Machine-learning estimates, not calculations

cubic SrN₂O₆(111)/rhombohedral Sb₂Te₂Se(0001) interface
functional: surrogate r2SCAN+rVV10
W_sep: 0.2 J m-2

NaCl-type LiI(110)/orthorhombic ScAlO₃(001) interface
functional: surrogate r2SCAN+rVV10
W_sep: 0.71 J m-2

CuPd(110) on TiO2(101) (rutile structure)
functional: surrogate r2SCAN+rVV10
remark: this method failed a lab check: a work of adhesion's change between two substrates
W_sep: 1.13 J m-2

cubic pyrochlore Ca₂Ta₂O₇(100)/B1 LiF(100) interface
functional: surrogate r2SCAN+rVV10
W_sep: 0.3 J m-2

hexagonal TaSi₂(101̄0)/cubic C(110) interface
functional: surrogate r2SCAN+rVV10
remark: this method failed a lab check: work of separation
W_sep: 4.37 J m-2

cubic AuZn(110)/hexagonal K₃Bi(101̄0) interface
functional: surrogate r2SCAN+rVV10
remark: this method failed a lab check: work of separation
W_sep: 0.8 J m-2

film of Ga(010) on YTaO₄(1̄11) (M′-fergusonite type)
functional: surrogate r2SCAN+rVV10
remark: this method failed a lab check: a work of adhesion's change between two substrates
W_sep: 0.62 J m-2

tetragonal CoSn₂(100)/cubic BeS(110) interface
functional: surrogate r2SCAN+rVV10
remark: this method failed a lab check: work of separation
W_sep: 0.37 J m-2